- Cu2GaAlTe4 (I-4, #82), magnesium at the copper position: ML-DFT-HSE06 (remark: further charges may be stable) transition level above valence band (+1/0) 1.55 eV
- Ba10SrCa6 (C2/m, #12): ML-DFT-r2SCAN bulk modulus 10.3 GPa